| Formula | Theory | Remark | Estimated electronic gap counting tail states [eV] |
|---|---|---|---|
| a-Si0.5Ta0.26Ti0.24O1.471N0.439 | ML-r2SCAN meta-GGA | a learned potential made the glass | 2.28 |
| amorphous Si81Ti10La9 oxide | ML-r2SCAN meta-GGA | a learned potential made the glass | 3.63 |